Surrogate-model predictions

ML-estimated r²SCAN+rVV10 predicts that Pm-3n Nb3Te(100) on P42/n Hf3Ge(110) has a work of separation W_sep of 4.09 J m-2. ML-estimated r²SCAN+rVV10 gives a GdGaO3(001)/Sr2Nb2O7(010) junction a work of separation W_sep of 1.6 J m-2. ML-estimated r²SCAN+rVV10 predicts that a CoSn2(100)/NdAlO3(0001) junction (remark: this method failed a lab check: work of separation) has a work of separation W_sep of 0.62 J m-2. ML-estimated r²SCAN+rVV10 gives a BiFeO3(11-20)/K2Te(110) junction a work of separation W_sep of 1.06 J m-2. ML-estimated r²SCAN+rVV10 gives a Mo2GaC(0001)/NbRh3(110) junction a work of separation W_sep of 5.15 J m-2. ML-estimated r²SCAN+rVV10 gives Pm-3m PdCu3(111) on P21/m HfSe3(001) (remark: this method failed a lab check: work of separation) a work of separation W_sep of 1.31 J m-2. ML-estimated r²SCAN+rVV10 gives Fm-3m Ir2P(100) on I41/amd NbBO4(110) (remark: this method failed a lab check: work of separation) a work of separation W_sep of 1.66 J m-2. ML-estimated r²SCAN+rVV10 predicts that a NdS(100)/Cu2ZnSiTe4(001) junction (remark: this method failed a lab check: work of separation) has a work of separation W_sep of 1 J m-2. ML-estimated r²SCAN+rVV10 predicts that an Au(111)/NbAu2(10-10) junction has a work of separation W_sep of 3.9 J m-2. ML-estimated r²SCAN+rVV10 predicts that a Co2Si(101)/SrF2(111) junction (remark: this method failed a lab check: work of separation) has a work of separation W_sep of 0.74 J m-2. ML-estimated r²SCAN+rVV10 gives Pm-3m Ba3SnO(111) on I4/m Nb5Te4(100) a work of separation W_sep of 0.83 J m-2. ML-estimated r²SCAN+rVV10 gives a Hf3Te2(001)/SrHfO3(010) junction (remark: this method failed a lab check: work of separation) a work of separation W_sep of 0.45 J m-2. ML-estimated r²SCAN+rVV10 predicts that a Si2CN4(100)/CaO(100) junction has a work of separation W_sep of 1.65 J m-2. ML-estimated r²SCAN+rVV10 gives P63/mmc V2GaC(0001) on Cmcm CrB(010) a work of separation W_sep of 5.82 J m-2. ML-estimated r²SCAN+rVV10 gives the Ag(001)/Nb-terminated 211 MAX-structured Nb2AlC(0001) interface (remark: this method has passed no lab check, and failed one on pairs that react) a work of separation W_sep of 3.28 J m-2. ML-estimated r²SCAN+rVV10 gives P63/mmc Co(0001) on I-42d CuAlS2(110) (remark: this method failed a lab check: work of separation) a work of separation W_sep of 1.64 J m-2.